Estimated by a model fitted to DFT

Task: estimate the estimated HSE06 result for the F_O–P_Al pair in alpha-aluminum(III) oxide.
Answer: complex binding energy (positive if bound) for neutral pair from neutral constituents 2.94 eV